Estimated by a model fitted to DFT

{"formula": "monoclinic HfO2", "sg": "P21/c", "case": "Be on Hf's site next to a vacancy of O", "xc": "surrogate HSE06", "remark": "shallow levels aren't counted", "trap level E_t − E_v (0/-) [eV]": 4.64}
{"formula": "theta-Al₂O₃", "sg": "C2/m", "case": "Ba–Si defect pair (BaAl–SiO)", "xc": "surrogate HSE06", "remark": "shallow levels aren't counted", "trap level E_t − E_v (+/-) [eV]": 3.65}